These calculated values have been blurred a little, so none is exact.

Modelling the Cu interstitial at the interface between Ge and the Si(001) substrate (sheet concentration of 0.84×10¹⁴ atoms/cm²) (remark: another sort of site lies lower) with approximate DFT (r2SCAN), one finds that the segregation energy (from the interior of Si) is about 0.1 eV.
Result for Te in place of Ge or Si at the interface of Si0.75Ge0.25 on Si(001) (1.69×10¹⁴ per cm²) (remark: the alloy is an ordered stand-in), approximate DFT (r2SCAN) level, segregation energy (from the interior of Si): -0.1 eV.
Entry for nitrogen occupying Ge or Si lattice sites at the interface of Si<sub>0.5</sub>Ge<sub>0.5</sub> on (111)-oriented silicon (sheet concentration of 1.95×10¹⁴ atoms/cm²) (remark: another sort of site lies lower; the alloy is an ordered stand-in): approximate hybrid DFT (HSE06) segregation energy (from the interior of Si0.5Ge0.5) = -0.32 eV.
The approximate hybrid DFT (HSE06) result for the segregation energy (from the interior of Si0.75Ge0.25) of thallium occupying Ge or Si lattice sites at the interface of Si<sub>0.75</sub>Ge<sub>0.25</sub> on (110)-oriented silicon (sheet concentration of 1.19×10¹⁴ atoms/cm²) (remark: the alloy is an ordered stand-in) is about 0.0 eV.
[approximate DFT (r2SCAN)] The segregation energy (from the interior of In0.5Ga0.5As) for bismuth sitting on arsenic or phosphorus sites where the In<sub>0.5</sub>Ga<sub>0.5</sub>As layer meets the underlying InP(001) (sheet concentration of 0.72×10¹⁴ atoms/cm²) is 0.1 eV.
The table lists the approximate DFT (r2SCAN) segregation energy (from the interior of InP) for zinc sitting on aluminum or indium sites where the In<sub>0.5</sub>Al<sub>0.5</sub>As layer meets the underlying InP(001) (sheet concentration of 0.72×10¹⁴ atoms/cm²) as about 0.00 eV.
For reference, the approximate hybrid DFT (HSE06) segregation energy (from the interior of Si) for Zn in place of Ge or Si at the interface of Si0.5Ge0.5 on Si(111) (1.95×10¹⁴ per cm²) (remark: the alloy is an ordered stand-in) is -0.51 eV.
For the segregation energy (from the interior of Si) of the H interstitial at the interface between Ge and the Si(001) substrate (sheet concentration of 1.69×10¹⁴ atoms/cm²), approximate hybrid DFT (HSE06) yields -0.10 eV.
System: the Cu interstitial at the interface between Ge and the Si(001) substrate (sheet concentration of 1.69×10¹⁴ atoms/cm²) (remark: another sort of site lies lower); functional: approximate DFT (r2SCAN); segregation energy (from the interior of Si): 0.01 eV.
For the segregation energy (from the interior of Si) for phosphorus occupying Ge or Si lattice sites at the interface of Si<sub>0.5</sub>Ge<sub>0.5</sub> on (111)-oriented silicon (sheet concentration of 1.95×10¹⁴ atoms/cm²) (remark: the alloy is an ordered stand-in), the approximate DFT (r2SCAN) value is about 0.04 eV.
As for zinc occupying Ge or Si lattice sites at the interface of Si<sub>0.75</sub>Ge<sub>0.25</sub> on (110)-oriented silicon (sheet concentration of 1.19×10¹⁴ atoms/cm²) (remark: the alloy is an ordered stand-in), the segregation energy (from the interior of Si) with approximate hybrid DFT (HSE06) comes out at about -0.3 eV.
The approximate hybrid DFT (HSE06) functional places the segregation energy (from the interior of Ge) for the GaAs/Ge(110) heterojunction with Cu incorporated interstitially at the interface (sheet concentration of 1.46×10¹⁴ atoms/cm²) (remark: another sort of site lies lower) at about 0.0 eV.
For a system consisting of substitutional Tl on Ge or Si sites at the Ge/Si<sub>0.25</sub>Ge<sub>0.75</sub>(001) interface (sheet concentration of 1.59×10¹⁴ atoms/cm²) (remark: the alloy is an ordered stand-in), the approximate hybrid DFT (HSE06) segregation energy (from the interior of Ge) is about 0.0 eV.
For the segregation energy (from the interior of GaSb) of B incorporated on the Ga sublattice at the InAs-on-GaSb(001) interface (sheet concentration of 0.66×10¹⁴ atoms/cm²), approximate DFT (r2SCAN) yields about -0.04 eV.
The approximate hybrid DFT (HSE06) data give the segregation energy (from the interior of GaSb) for S incorporated on the Sb sublattice at the InAs-on-GaSb(001) interface (sheet concentration of 1.33×10¹⁴ atoms/cm²) as -0.34 eV.
